| Crystal | Method | Remark | Predicted Tauc gap [eV] |
|---|---|---|---|
| amorphous Si₀.₈₃Sr₀.₁₇O₁.₄N₀.₂₈₇ | ML-r2SCAN with HSE06's shift | a learned potential made the glass; this method failed a lab check | 5.73 |
| amorphous 34.2Al₂O₃-34.9HfO₂-30.9TiO₂ (mol%) | ML-r2SCAN with HSE06's shift | a learned potential made the glass; this method failed a lab check | 4.35 |
| amorphous Ge₁₁As₆Te₇₉Se₄ | ML-r2SCAN with HSE06's shift | a learned potential made the glass; this method failed a lab check | 0.61 |
| amorphous 74.5HfO₂-23.5SiO₂-2Al₂O₃ (mol%) | ML-r2SCAN with HSE06's shift | a learned potential made the glass; this method failed a lab check | 5.70 |